Machine-learning estimates, not calculations

La on the B site paired with a B vacancy in charge state -3 in BN (zinc-blende) was studied in ML-predicted HSE06, where its energy barrier for diffusion (excluding formation) equals 3.96 eV. Within ML-estimated HSE, Si substituting for Sn adjacent to a vanadium interstitial in α-tin(II) oxide is found to have an E$_b$ (($\mathrm{Si_{Sn}}$-$\mathrm{vanadium_{i}}$)[3+] formed from $\mathrm{Si_{Sn}}$[0] + $\mathrm{vanadium_{i}}$[3+], isolated defects minus complex) of 0.58 eV. One Zn atom in place of a host C atom and an interstitial C atom on neighbouring sites in 4H-SiC in P63mc was studied in surrogate HSE06 (remark: shallow levels aren't counted), where its position of the +3/+2 level above the VBM equals 0.19 eV. A complex of the N vacancy and a vacancy on the N site in β-Si3N4 was studied in ML-predicted HSE06 (remark: shallow levels aren't counted), where its transition level above valence band (-1/-2) equals 3.48 eV. Ba in place of one Ga atom paired with a Mn_Ga substitution in wurtzite GaN was studied in surrogate HSE06, where its association energy for Ba_Ga(0) + Mn_Ga(0) → Ba_Ga–Mn_Ga(0) equals 1 eV. Mn on interstitial sites with charge +3 in ZnSe (zinc-blende) was studied in surrogate r2SCAN, where its long-range migration barrier equals 0.91 eV. The H_i-N_i complex in wurtzite AlN in P63mc was studied in ML-HSE06, where its binding energy for H_i(+1) + N_i(-1) → H_i–N_i(0) equals 2.5 eV. Within ML-predicted HSE06, the complex formed by the vanadium interstitial and a Si atom occupying an In lattice site in bixbyite indium oxide (remark: shallow levels aren't counted) is found to have a transition level (+4/+3) above E_v of 1.74 eV. Al on Cu's site next to interstitial Fe in Cu2O in Pn-3m was studied in ML-predicted HSE06, where its binding energy for all-neutral constituents equals -0.18 eV. Within surrogate HSE06, Ca at a Zn site next to In in place of one Zn atom in wurtzite ZnO is found to have a binding energy at E_F = the conduction band's bottom of 0.01 eV. Interstitially diffusing N in charge state 0 in CdTe in F-43m (zinc-blende) was studied in surrogate r2SCAN, where its activation energy for migration equals 0.85 eV. A vacancy of O next to interstitial C in rutile TiO2 was studied in surrogate HSE06 (remark: shallow levels aren't counted), where its transition level above valence band (+6/+4) equals 1.91 eV. Within surrogate HSE06, the Ba_Al-Y_Al complex in α-Al2O3 is found to have a binding energy (positive if they attract) (Ba_Al(-1) + Y_Al(0) → Ba_Al–Y_Al(-1)) of 0.25 eV. Within estimated HSE06, a Nb atom occupying a La site beside Ga at a La site in hexagonal La2O3 is found to have a binding energy with the Fermi level at mid-gap of 0.46 eV. Within ML-estimated HSE06, a complex of Al on the Hf site and Be substituting for Hf in polar orthorhombic HfO2 (remark: shallow levels aren't counted) is found to have a thermodynamic charge transition level (0/-1) from the valence band of 1.29 eV. Within surrogate HSE06, a complex of substitutional As on the C site and the N_i defect at nearest-neighbour separation in C in Fd-3m is found to have a pair binding energy for a Fermi level at the valence band's top of -0.88 eV. Within ML-r2SCAN, the +3 state of mobile interstitial Nb in HfSiO4 in I41/amd (zircon-type) is found to have a migration barrier of 0.63 eV. Within estimated HSE06, the Ge_Y-Mn_Y complex in bixbyite Y2O3 is found to have a binding energy (attraction positive) for Ge_Y(+1) + Mn_Y(+1) → Ge_Y–Mn_Y(+2) of 0.23 eV. The Be_i-H_i complex in antiferrodistortive SrTiO3 was studied in ML-predicted HSE06, where its binding energy in the neutral charge state equals -0.03 eV. Within surrogate HSE06, one Ga atom in place of a host Zn atom immediately neighbouring Al at a site normally held by In in InGaZnO4 in P2/m (an ordered alloy) is found to have a binding energy (positive if they attract) (between neutral defects) of 0.04 eV. The C_F-Mn_i complex in fluorite CaF2 was studied in ML-HSE06 (remark: shallow levels aren't counted), where its (+3/+2) level measured from the valence band maximum equals 3.24 eV. Within estimated HSE06, a Na interstitial beside Ca in place of one Be atom in wurtzite BeO is found to have a binding energy (positive if they attract) (Ca_Be(+1) + Na_i(+1) → Ca_Be–Na_i(+2)) of -0.26 eV. As migration by the interstitial mechanism in HfZrO4 in Pc (ordered ferroelectric, charge +1) was studied in surrogate r2SCAN, where its migration enthalpy equals 1.23 eV. Substitutional C on the O site and substitutional F on the O site side by side in rutile GeO2 was studied in surrogate HSE06, where its reaction energy gain for C_O(-1) + F_O(+1) → C_O–F_O(0) equals 0.73 eV.